Formula, Space group, System, Functional, Remark, Result
"non-crystalline Si–Zr–B–O–N (25.7 at.% Si, 9.2 at.% Zr, 3.4 at.% B, 35.2 at.% O and 26.5 at.% N)", -, -, ML-r2SCAN+rVV10, a learned potential made the glass, density (d) 3.34 g/cm³
AuGa2 on β-Ga2O3(100), -, -, ML-r2SCAN with HSE06 band edges, this method failed a lab check, ΦBn 0.44 eV
Li₇Ni₂N₃, No. 164, -, ML-r²SCAN, -, bulk elastic modulus 67 GPa
CdAl₂Se₂S₂, No. 5, "fluorine replacing selenium, growth conditions giving the lowest defect formation energy", ML-r2SCAN with HSE06 band edges, further charges may be stable, formation energy for EF in the middle of the band gap 1.22 eV